All results below come from a machine-learned surrogate that estimates what the named method would give; none is a calculation or measurement. Some random noise has been added.

With estimated r2SCAN+rVV10, the interfacial work of separation for an interface holding an amount of P equivalent to 0.90 ML between Pt(001) and matlockite-structured BiOCl(001) (remark: this method failed a lab check: a work of adhesion's change between two substrates) is 0.31 J/m^2.
Note that the estimated r2SCAN interfacial dopant segregation energy for interstitial Zr at the interface of amorphous Nb2O5 on Si(001) (remark: an idealized interface; a learned potential made the glass) is -1.86 eV.
Turning to the palladium–antimony complex (Pd_Al–Sb_Al) in theta-Al₂O₃, the estimated HSE06 binding energy (positive if they attract) (between neutral defects) amounts to 1.78 eV.
Within estimated HSE06, the E_b for neutral pair from neutral constituents (positive if bound) for the Ni_Si–Zr_Ge complex in zinc-blende Si0.5Ge0.5 (F-43m, alloy in an ordered configuration) comes to 1.8 eV.
Result for diamond-cubic germanium containing a single Cr interstitial attached to the dopant-decorated vacancy P3V (remark: all defects neutral), estimated HSE06 level, interstitial trapping energy: about 3.6 eV.
At the estimated HSE06 level, the pair binding energy for neutral pair from neutral constituents (energy released on pairing) for a lattice vacancy complexed with the Zn interstitial in Ge is 4.2 eV.
According to estimated HSE06, the E_bind (neutral pair from neutral constituents, isolated defects minus complex) for an interstitial Ti atom adjacent to S-site Si in zinc-blende ZnS (F-43m, #216) equals 5.36 eV.
Entry for a film of TiN(001) on β-YF3-structured YF3(010) with H impurities at 1.4e15 cm⁻² at the interface (remark: this method failed a lab check: a work of adhesion's change between two substrates): estimated r2SCAN+rVV10 relaxed interfacial work of separation = 0.30 J/m^2.
For a layer of Cu(001) on a substrate of zircon-structured HfSiO4(101) with an amount of N equivalent to 0.61 ML sandwiched between them (remark: this method failed a lab check: a work of adhesion's change between two substrates), the separation energy per unit area (after relaxation, impurity kept on the side that minimizes the energy) expected from estimated r2SCAN+rVV10 is 0.5 J/m^2.
Question: For Sb on the Ge sublattice at the junction of Ir and Ge(001) (remark: an idealized interface), what is the best-site segregation energy (interface minus semiconductor interior) in estimated r2SCAN? Answer: -1.9 eV.
We consider a complex of a Ni-for-Y substitution and a Zr-for-Y substitution in cubic yttrium(III) oxide (Ia3̄), for which the estimated HSE06 E_bind (positive means attraction) for neutral defects is 1.5 eV.
Within estimated HSE06, the complex binding energy (neutral pair from neutral constituents, energy cost of separating the pair) for the (Na_{i} + B_{i}) complex in diamond cubic elemental silicon comes to 1.8 eV.
